As a reference point, HgCo2Se4 has an ML-estimated electron effective mass m_e* of 0.0423 m0.